Estimated by a model fitted to DFT

Q: What does estimated r²SCAN+rVV10 give for Fm-3m AcH2(110) on Pnma LaYO3(110) (remark: this method failed a lab check: work of separation)?
A: The work of separation W_sep is 1.16 J/m².

Task: estimate the estimated r²SCAN+rVV10 result for tetragonal V8N(100) on a cubic LuRh2(110) substrate.
Answer: work of separation W_sep 5.06 J/m²

Q: What does estimated r²SCAN+rVV10 give for TaN(10-10) (P-6m2) on a trigonal La2O3(0001) substrate (remark: this method failed a lab check: work of separation)?
A: The work of separation W_sep is 1.28 J/m².

Q: What does estimated r²SCAN+rVV10 give for R-3m Bi2GeTe4(0001) on P-3m1 MgI2(0001)?
A: The work of separation W_sep is 0.23 J/m².

Q: What does estimated r²SCAN+rVV10 give for hexagonal close-packed Os(0001) on a trigonal CaMg2Bi2(0001) substrate (remark: this method failed a lab check: work of separation)?
A: The work of separation W_sep is 2.05 J/m².

Q: What does estimated r²SCAN+rVV10 give for rutile-type IrO2(110) on an orthorhombic TlF(001) substrate (remark: this method failed a lab check: work of separation)?
A: The work of separation W_sep is 1.01 J/m².

Q: What does estimated r²SCAN+rVV10 give for B2 HoHg(100) on a tetragonal CaMoO4(001) substrate (remark: this method failed a lab check: work of separation)?
A: The work of separation W_sep is 2.76 J/m².

Task: estimate the estimated r²SCAN+rVV10 result for hexagonal Co(0001) on an orthorhombic CaCl2(110) substrate (remark: this method failed a lab check: work of separation).
Answer: work of separation W_sep 0.5 J/m²

Q: What does estimated r²SCAN+rVV10 give for Pm-3m MgPd(111) on P-3m1 NiTe2(0001)?
A: The work of separation W_sep is 1.72 J/m².

Task: estimate the estimated r²SCAN+rVV10 result for P4/nmm TaMoN(001) on I-43m Pd16S7(110).
Answer: work of separation W_sep 2.11 J/m²

Q: What does estimated r²SCAN+rVV10 give for tetragonal NbRu(101) on a tetragonal MgH2(101) substrate (remark: this method failed a lab check: work of separation)?
A: The work of separation W_sep is 2.51 J/m².

Task: estimate the estimated r²SCAN+rVV10 result for 1T-PtTe2(0001) on a bcc Cr(100) substrate.
Answer: work of separation W_sep 1.64 J/m²

Task: estimate the estimated r²SCAN+rVV10 result for tetragonal NbP(001) on a CaFe2O4-type SrY2O4(001) substrate (remark: this method failed a lab check: work of separation).
Answer: work of separation W_sep 2.32 J/m²

Task: estimate the estimated r²SCAN+rVV10 result for B2 YbIn(110) on a tetragonal Mo2B(001) substrate.
Answer: work of separation W_sep 3.07 J/m²

Task: estimate the estimated r²SCAN+rVV10 result for P63/mmc Nb4AlC3(0001) on P4/mmm FePd(101).
Answer: work of separation W_sep 4.41 J/m²

Q: What does estimated r²SCAN+rVV10 give for hexagonal Mg(10-10) on a tetragonal W2B(211) substrate?
A: The work of separation W_sep is 2.93 J/m².

Task: estimate the estimated r²SCAN+rVV10 result for face-centered cubic Au(111) on a monoclinic Lu2WO6(100) substrate (remark: this method failed a lab check: work of separation).
Answer: work of separation W_sep 0.73 J/m²

Q: What does estimated r²SCAN+rVV10 give for cubic ZrRu(100) on a tetragonal LaOCl(001) substrate (remark: this method failed a lab check: work of separation)?
A: The work of separation W_sep is 0.99 J/m².

Q: What does estimated r²SCAN+rVV10 give for tetragonal FeNi(001) on a hexagonal Ta2AlC(0001) substrate?
A: The work of separation W_sep is 4.89 J/m².

Task: estimate the estimated r²SCAN+rVV10 result for cubic ZrMo2(110) on a cubic HfPdSn(110) substrate (remark: this method failed a lab check: work of separation).
Answer: work of separation W_sep 3.69 J/m²

Task: estimate the estimated r²SCAN+rVV10 result for full-Heusler Co2MnGe(100) on a H-phase Ti2AlN(10-10) substrate.
Answer: work of separation W_sep 3.41 J/m²

Task: estimate the estimated r²SCAN+rVV10 result for Pm-3m CoGa(110) on I4/mcm Ta2B(001).
Answer: work of separation W_sep 4.11 J/m²

Q: What does estimated r²SCAN+rVV10 give for cubic Ge(100) on a cubic KZnF3(100) substrate?
A: The work of separation W_sep is 0.85 J/m².

Task: estimate the estimated r²SCAN+rVV10 result for Pm-3m ZrRu(100) on P-6m2 GaSe(0001) (remark: this method failed a lab check: work of separation).
Answer: work of separation W_sep 2.12 J/m²

Task: estimate the estimated r²SCAN+rVV10 result for hexagonal YB2(10-11) on a cubic TbHg(111) substrate.
Answer: work of separation W_sep 2.36 J/m²

Q: What does estimated r²SCAN+rVV10 give for rhombohedral RbHoSe2(10-14) on a cubic SnF3(110) substrate?
A: The work of separation W_sep is 0.53 J/m².

Task: estimate the estimated r²SCAN+rVV10 result for tetragonal Mo2B(001) on a cubic ZnS(100) substrate (remark: this method failed a lab check: work of separation).
Answer: work of separation W_sep 2.81 J/m²

Q: What does estimated r²SCAN+rVV10 give for TiSi2(001) (Fddd) on a cubic Pd3Sn(111) substrate?
A: The work of separation W_sep is 3.34 J/m².

Task: estimate the estimated r²SCAN+rVV10 result for Sc(0001) on IrO2(101) (rutile structure) (remark: this method has passed no lab check, and failed one on pairs that react).
Answer: work of separation W_sep 6.74 J/m²

Task: estimate the estimated r²SCAN+rVV10 result for tetragonal NbP(101) on a cubic NiAl(110) substrate.
Answer: work of separation W_sep 2.79 J/m²

Task: estimate the estimated r²SCAN+rVV10 result for P21 HfZrO4(102) [ferroelectric hafnia (210)] on Pnma NaMgF3(010).
Answer: work of separation W_sep 1.35 J/m²

Task: estimate the estimated r²SCAN+rVV10 result for hexagonal close-packed Os(0001) on a cubic PbTe(111) substrate (remark: this method failed a lab check: work of separation).
Answer: work of separation W_sep 1.1 J/m²